MgMn2Mo2W4O11 (space group P-1, No. 2) was studied in ML-r²SCAN, where its ionic contribution to the dielectric constant equals 8.0.
BeZnS2 (space group Cm, No. 8) was studied in ML-r²SCAN, where its piezoelectric voltage constant g_33 maximized over crystal orientation equals 11 mV m/N.
Ca2GdHgN2O6F4 (space group Fddd, No. 70) was studied in ML-r²SCAN, where its phonon cutoff frequency equals 1511 cm^-1.
Within ML-r²SCAN, Hf2Ni3Rh3 (space group Pmmm, No. 47) is found to have a d ln M/d ln V of 2.06.
BaCu4Se4 (space group I4/m, No. 87) was studied in ML-r2SCAN+rVV10, where its longitudinal sound velocity v_L equals 3.77 km/s.
hafnium oxyphosphate (Hf2O(PO4)2) (space group C2/m, No. 12) was studied in ML-r²SCAN, where its vibrational free energy F_vib at T = 200 K equals 79.8 meV per atom.
Within ML-r²SCAN, Ba7Sc(ZnO3)6 (space group R-3, No. 148) is found to have a vibrational free energy F_vib at T = 200 K of 29.0 meV per atom.
Within ML-r2SCAN+rVV10, Hf4As2ISe (space group P2/m) is found to have a formation energy with SOC of -1.04 eV atom⁻¹.
Sr4Ca3Ir2 (space group C2/m, No. 12) was studied in ML-r²SCAN, where its −ε′/ε″ (633 nm) equals 0.29.
Within ML-r²SCAN, Zr3ZnBi2Pt (space group Pnna, No. 52) is found to have a Re(ε) at 633 nm of 6.0.
Within ML-r²SCAN, TaMn3Pd12 (space group I4/mmm, No. 139) is found to have a vibrational free energy F_vib at T = 100 K of 22.2 meV per atom.
TbAlCu3Au7 (space group Fm-3m, No. 225) was studied in ML-r²SCAN, where its optical absorption per unit volume of a small spherical particle in water between 700 and 1350 nm equals 2.92 μm²/μm³.
Within ML-r2SCAN+rVV10, Ge5Te6Se3 (space group P21, No. 4) (at 300 kelvin) is found to have a κ_ph of 0.56 W m⁻¹ K⁻¹.
Within ML-r2SCAN+rVV10 with HSE06 band edges, a Se-on-As substitution in ordered In0.75Ga0.25As (space group P-43m, No. 215) (Δμ at the growth limit of lowest defect ΔH_f) (remark: further charges may be stable) is found to have an energy of formation for net charge -1 with the electron chemical potential at the VBM of 2.36 eV.
Within ML-r²SCAN, MgTiN2 (space group R-3m) (at 300 K) is found to have a frequency at 90% cumulative lattice thermal conductivity of 364 cm^-1.
Within ML-r²SCAN, Zr5RhGa2O (space group Cmc21) is found to have a density of states at the Fermi level with spin-orbit coupling of 0.626 per eV per atom.
Within ML-r²SCAN, Nb2VGe2 (space group P4/mbm, No. 127) is found to have a hyperbolic spectral bandwidth Δ(ħω) of 0.000 eV.
Within ML-r²SCAN, Y4ZrMo (space group C2/m, No. 12) is found to have an interband contribution to ε_2 at 3 eV of 13.3.
Hf4Al11Ge (space group Pmmm, No. 47) was studied in ML-r²SCAN, where its worst-axis ρ_0λ equals 26.9 ×10⁻¹⁶ Ω m².
Ti17V5ZnIr18W2 (space group I-4m2, No. 119) was studied in ML-r²SCAN, where its density ρ equals 13.1 g/cm³.
Within ML-r2SCAN+rVV10, YGa2S2 (space group R-3m, No. 166) is found to have an interband contribution to ε_2 at 5 eV of 7.66.
Zn5Ga4Ni8Ag3N10 (space group P4/nmm) was studied in ML-r²SCAN, where its interband contribution to ε_2 at 5 eV equals 6.96.
Within ML-r2SCAN+U, MgCaO3 (space group Pnma, No. 62) is found to have a predicted change in band gap per unit volumetric strain of -2.04 eV.
Within ML-r²SCAN, Ti3Nb3Ge4 (space group Amm2, No. 38) is found to have a largest intraband plasma frequency of 3.00 eV.
Within ML-r²SCAN, MgRhSn3 (space group C2/m) is found to have a minimum plasma frequency of 2.94 eV.
Sc6IrS12 (space group R-3, No. 148) was studied in ML-r2SCAN and HSE06, where its infrared intensity sum equals 14777 km/mol.
VNi2Al5 (space group I4/mmm, No. 139) was studied in ML-r²SCAN, where its interband contribution to ε_2 at 0.75 eV equals 28.1.
Within ML-r2SCAN+rVV10, La2MgSb5P5 (space group P21/c) is found to have an E_coh with spin-orbit coupling of 3.85 eV atom⁻¹.
BaSrSeO (space group Pmmn) was studied in ML-r2SCAN+rVV10 shifted to the HSE06 gap, where its optical absorption edge at 10 μm⁻¹ (direct transitions only) equals 4.04 eV.
A neutral missing S atom in ThSr2S4 (space group P2/c, No. 13) was studied in ML-HSE06+D3, where its change in total supercell magnetisation on introducing a vacancy equals 0.008 μB.
Within ML-r2SCAN with HSE06 band edges, a Be-on-O substitution in zinc monoxide (ZnO) (space group P63mc, No. 186) (Δμ at the growth limit of lowest defect ΔH_f) (remark: further charges may be stable) is found to have an energy of formation for net charge -1 with the electron chemical potential at the VBM of 6.69 eV.
Within ML-r²SCAN, Ag2Nb4O11 (space group R3c) is found to have a predicted change in band gap per unit volumetric strain of 1.64 eV.